Neural-network predictions for known or invented materials:

ML-r2SCAN predicts that hexagonal ScTi2 (P63/mmc) has an elastic shear modulus of 37 GPa.
ML-r2SCAN predicts that a-Si–Hf–Ta–O (22.3 at.% Si, 7.2 at.% Hf, 3.3 at.% Ta and 67.2 at.% O) (remark: a learned potential made the glass) has an ε(0) of 6.4.
ML-r2SCAN gives orthorhombic AsCrS3 (Pnma) (for T = 300 K) an isotopically pure κph of 5 W m-1 K-1.
ML-r2SCAN gives a monoclinic Se4SnZr(10-1) slab (P2/m) a r2SCAN Ead(NH3) of -0.9 eV.
ML-r2SCAN+rVV10 predicts that LuCl3 (R-3) has an electron band mass of 1.8 m₀.
ML-r2SCAN gives paired Pb-on-Si and Si-on-Pb antisites in monoclinic MgO9Pb2Si2 (C2/c) (charge: 0) a site-exchange energy for two neighboring atoms of 3.0 eV.
ML-r2SCAN with HSE06 band edges gives a silicon interstitial in monoclinic Se8SiY4 (Cm) (remark: further charges may be stable) a (+1/0) charge transition level above the VBM of 1.4 eV.
ML-HSE06 + SOC gives GaAs0.375Sb0.625/GaAs on GaAs(001) (remark: this method failed a lab check) a valence band offset Ev(GaAs0.375Sb0.625) − Ev(GaAs) of 0.8 eV.
ML-r2SCAN+rVV10 predicts that monoclinic BeMgSe2 (Cm) (for T = 300 K) has an isotopically pure κph of 20 W m-1 K-1.
ML-r2SCAN+rVV10 predicts that triclinic C12H10N10Zn (P-1) has a predicted VBM–CBM gap of 3.5 eV.
ML-r2SCAN+rVV10 predicts that monoclinic Ga2S3 (gallium(III) sulfide) (C2/m) has an electron band mass of 0.4 m₀.
ML-r2SCAN with HSE06's shift predicts that amorphous H94Ti6 oxide (remark: a learned potential made the glass; this method failed a lab check) has a predicted Tauc bandgap Eg of 4.5 eV.
ML-HSE06 predicts that a monoclinic Au3P7Sn(11-1) slab (P21/m) (from the bulk band edges) has an ionisation energy of 4.9 eV.
ML-r2SCAN+U predicts that orthorhombic HgO3Pd (Pca21) has an elastic shear modulus of 47 GPa.
ML-HSE06 on a learned potential's paths gives Ti migration by the vacancy mechanism in Ti2OTe2 (I4/mmm) (charge: 2, path: the easiest) an activation barrier for hopping of 1.5 eV.
ML-r2SCAN predicts that a-Si–Y–La–O (17.2 at.% Si, 13.2 at.% Y, 6.2 at.% La and 63.4 at.% O) (remark: a learned potential made the glass) has an ε(0) of 12.
ML-r2SCAN+rVV10 gives BiOI (001)/PbClF (001) (remark: this method failed a lab check) a work of separation of 0.3 J/m^2.
ML-r2SCAN predicts that La8Ag5Ru3 (Fmmm) has a free-carrier plasma frequency of 2.8 eV.
an ML model of a learned potential predicts that amorphous Sb85Al11Ta4 oxide has a mass density of 4.4 g/cc.
ML-r2SCAN+rVV10 gives amorphous Al53Si30Zr17 oxide (remark: a learned potential made the glass) a mass density of 3.3 g/cc.
ML-r2SCAN+rVV10 gives amorphous B57Ti43 oxide (remark: a learned potential made the glass) a mass density of 2.8 g/cc.
ML-r2SCAN predicts that Sr4Ca2LaIr2 (P-3) has an electron-phonon resistivity at 300 K of 45 μΩ-cm.
ML-r2SCAN gives tetragonal La4Rh (P-42m) an enthalpy of formation of -0.3 eV per atom.
ML-HSE06 + SOC predicts that the interface of Al0.8125In0.1875As with AlP, strained to GaAs (110) (remark: this method failed a lab check) has a conduction band offset Ec(AlP) − Ec(In0.1875Al0.8125As) of -0.3 eV.